# Approximate values from a learned model for real and hypothetical materials (not calculations)

[ML-r2SCAN+rVV10] Rb5PdAuO2 (rubidium palladium gold oxide) [P4/mmm]: single-crystal elastic constant C13 = 13 GPa
[ML-r2SCAN+rVV10] Sr2Sn2Sb2Ru3 [P4/mmm]: Debye-averaged speed of sound = 2.6 km/s
[ML-r2SCAN with spin–orbit coupling] TbZnAsO [P4/nmm] (remark: 4f levels left out): r2SCAN+SOC band gap = 1.3 eV
[ML-DFT (r2SCAN)] intermetallic SmNi4In (100) surface [F-43m]: mean in-plane tensile surface stress = 1.8 N/m